Read every value below as a machine-learned estimate of what the stated method would give, not as a calculation or measurement. Some random noise has been added.

When Co(0001) on In2O3(01-12) (corundum structure) with Cl impurities at 6.3e14 cm⁻² trapped beneath the film (remark: this method failed a lab check: a work of adhesion's change between two substrates) is treated with estimated r2SCAN+rVV10, the work of separation (relaxed, with the impurity staying on whichever surface gives the lower energy) is 0.5 J/m².
In the case of the interface between NiAl(110) and Ni2B(112) (CuAl2 structure) containing 8.8e14 Cl atoms per square centimetre (remark: this method has passed no lab check, and failed one on pairs that react), the work of separation after relaxation from estimated r2SCAN+rVV10 is 1.17 J/m².
The estimated r2SCAN number for the work of separation of B-ended VB2(0001) (aluminium diboride structure) covered first with Cl at 0.43 monolayer coverage and then with In(101) (remark: not checked against measurements) is 0.95 J/m2.
With the estimated r2SCAN functional, the relaxed separation energy per unit area for Li(110) in contact with rock salt-type ZrN(001) across an interface containing 2.9 atoms/nm² of Cr (remark: not checked against measurements) works out to 2.0 J/m².
This section concerns Ba(110) in contact with Ni2Si(100) (Co2Si structure) across an interface containing 6.8 O atoms per square nanometre (remark: this method has passed no lab check, and failed one on pairs that react), whose separation energy per unit area (after relaxation, impurity kept on the side that minimizes the energy) in estimated r2SCAN+rVV10 is 0.8 J/m2.
When an overlayer of Ni(111) on rutile-type IrO2(110) with 3.8e14 S atoms per square centimetre at the buried interface (remark: this method has passed no lab check, and failed one on pairs that react) is treated with estimated r2SCAN+rVV10, the relaxed work of separation (cost per unit area of detaching the film, with the impurity on the more favourable face) is 2.1 J/m².
The value we adopt for the estimated r2SCAN separation energy per unit area (after relaxation, impurity kept on the side that minimizes the energy) of ruthenium diboride-type OsB2(110) covered first with 6.0e14 O atoms per square centimetre and then with Ir(111) (remark: not checked against measurements) is 1.3 J/m².
For a system consisting of the Sn(100)/Ta-ended aluminium diboride-type TaB2(0001) interface with 3.0 atoms of F per square nanometre (remark: not checked against measurements), the estimated r2SCAN work of separation after relaxation is about 1.8 J/m2.
Entry for the Pt(001)/Li2O(110) (antifluorite structure) junction incorporating H at an areal density of 7.9 nm^-2 (remark: this method failed a lab check: a work of adhesion's change between two substrates): estimated r2SCAN+rVV10 work of separation = 1.5 J/m2.
As for TiAl(101) deposited over N at a dose of 9.7e14 cm^-2 on ZrO2-ended cubic perovskite-type BaZrO3(001) (remark: this method failed a lab check: a work of adhesion's change between two substrates), the relaxed film-substrate work of separation with estimated r2SCAN+rVV10 comes out at about 1.5 J/m².
The interfacial work of separation (both surfaces relaxed, impurity retained by the one that binds it more strongly) obtained with estimated r2SCAN for the In(101)/LaGaO3(120) (orthorhombic perovskite structure) boundary decorated with S at 2/3 monolayer coverage (remark: not checked against measurements) is 0.68 J/m2.
With exchange and correlation described by estimated r2SCAN, the relaxed work of adhesion for the Zn(0001)/YF3(010) (β-YF3 structure) interface after the addition of 5.4 atoms/nm² of B (remark: not checked against measurements) is 0.2 J/m².
Checked the estimated r2SCAN interfacial work of separation (both surfaces relaxed, impurity retained by the one that binds it more strongly) for Sn(100)/calcium hexaboride-type YB6(111) with a sheet density of 2.6e14 Cl atoms per cm² between film and substrate (remark: not checked against measurements) and got 0.0 J/m2.
